# Predictions of a model fitted to DFT (not first-principles results)

## Te3Ir2Zn7 [I4/mmm]
ML-r2SCAN meta-GGA results
plasma frequency ω$_p$: 3.30 eV

## Y2CuIr4W2Au5 [P21/m]
ML-r2SCAN, from the Fermi surface results
direction-averaged plasma frequency: 3.15 eV

## Hf3ScTaTiNi6 [P-4m2]
ML-r2SCAN meta-GGA results
plasma frequency ω$_p$: 4.45 eV

## Ca1 Co3 Ga1 In3 P6 [#160]
ML-r2SCAN+rVV10 results
plasma frequency ω$_p$: 2.40 eV